Within ML-r2SCAN, GeSi6C7 (P63) is found to have an effective mass of electrons of 0.42 m_0. Within ML-HSE06, the (001) surface of Ca7CuPt2O12 (Cmme) (from the bulk band edges) is found to have an ionization energy of 5.50 eV.